{"compound": "EuFrCl3", "space_group": "P4/mbm, no. 127", "system": "(110) surface plane", "method": "ML-r²SCAN+rVV10", "ionization potential [eV]": 2.59}
{"compound": "CrCsP2Se6S", "space_group": "C2/m, no. 12", "method": "ML-r²SCAN+rVV10", "shear modulus [GPa]": 9.8}
{"compound": "palladium trichloride", "space_group": "C2/c, no. 15", "system": "neutral Cl vacancy defect, μ_Cl at the Cl-rich limit", "method": "ML-r²SCAN+rVV10", "formation energy [eV]": 1.25}
{"compound": "ScP contact on Cd2SeTe(110)", "method": "ML-DFT-r2SCAN", "interface energy [J/m²]": 0.30}
{"compound": "NbCrN contact on 4H-SiC(0001)", "method": "ML-r²SCAN with HSE06 band edges", "remark": "this method failed a lab check", "electron barrier [eV]": 1.33}
{"compound": "P63/mmc Zn(0001) on I23 Bi12SiO20(110)", "method": "ML-r²SCAN+rVV10 with HSE06 band edges", "remark": "this method failed a lab check", "electron barrier [eV]": 0.95}
{"compound": "Cu3Zn5", "space_group": "P4/mmm", "method": "ML-DFT-r2SCAN", "bulk modulus [GPa]": 124}
{"compound": "CoAl(110)/LaOCl(001) (matlockite type) stack", "method": "ML-r²SCAN+rVV10 with HSE06 band edges", "electron barrier [eV]": 1.97}
{"compound": "iridium diarsenide", "space_group": "P21/c, no. 14", "method": "ML-DFT-r2SCAN", "static dielectric constant": 24.4}
{"compound": "amorphous Au50H24Si7Y19 (2.786 g/cc)", "method": "ML-DFT-r2SCAN", "remark": "a learned potential made the glass", "static dielectric constant": 17.9}
{"compound": "amorphous SiO2/HfO2 with a mixed-oxide dipole layer (50% Sc, 50% Zr)", "method": "ML-DFT-r2SCAN", "remark": "a learned potential made the glass; this method failed a lab check; the HfO2 is largely crystalline", "threshold shift [V]": -0.088}
{"compound": "hexagonal Sm(0001) on a cubic PbSe(110) substrate", "method": "ML-r²SCAN+rVV10", "remark": "this method failed a lab check", "work of separation [J/m²]": 2.08}
{"compound": "1L BiOCl on a TaSe2 electrode", "method": "ML-r²SCAN+rVV10 with HSE06 band edges", "remark": "this method failed a lab check", "electron barrier [eV]": 0.93}
{"compound": "1L PtTe2 on a Ru(10-10) electrode", "method": "ML-r²SCAN+rVV10", "unrelaxed work of separation [J/m²]": 2.34}
{"compound": "MgHg", "space_group": "Pm-3m", "system": "(110) surface", "method": "ML-r²SCAN+rVV10", "work function [eV]": 4.06}
{"compound": "Cd0.625Mg0.375Se/Al0.4375Ga0.5625Sb on In0.625Al0.375As(001)", "method": "ML-HSE06 + spin-orbit coupling", "remark": "this method failed a lab check", "hole barrier from the first layer into the second [eV]": -1.80}
{"compound": "Hg0.4375Mg0.5625Se–In0.25Ga0.75Sb heterointerface, (001) orientation, at the in-plane lattice constant of GaSb", "method": "ML-HSE06 + spin-orbit coupling", "remark": "this method failed a lab check", "electron barrier from the first layer into the second [eV]": 0.43}
{"compound": "Fe4PtGeP2", "space_group": "I4/mcm, no. 140", "system": "(110) surface plane", "method": "ML-DFT-r2SCAN", "surface energy [J/m²]": 1.13}
{"compound": "GaBaSiH", "space_group": "P3m1, no. 156", "system": "Si vacancy defect", "method": "ML-DD-RSH-CAM", "remark": "further charges may be stable", "transition level above valence band (0/-1) [eV]": 0.68}
{"compound": "InY6S5", "space_group": "C2/m, no. 12", "method": "ML-DFT-r2SCAN", "plasma frequency [eV]": 3.78}
{"compound": "InZnPSe", "space_group": "R3m, no. 160", "system": "(11-20) surface plane, from the bulk band edges", "method": "ML-DFT-r2SCAN", "ionization potential [eV]": 5.51}
{"compound": "Ta2TiB3", "space_group": "Cmcm, no. 63", "method": "ML-DFT-r2SCAN", "formation energy [eV per atom]": -0.91}
{"compound": "In4Sn3O12", "space_group": "P-1", "system": "Sb on Sn's site", "method": "an ML model of the study of a defect (r²SCAN, against HSE06's band edges)", "remark": "further charges may be stable", "defect's formation energy in mid-gap, under the growth that favours it [eV]": -1.96}
{"compound": "LaYTeO6", "space_group": "Cm", "method": "ML-DFT-HSE06", "electronic permittivity": 3.56}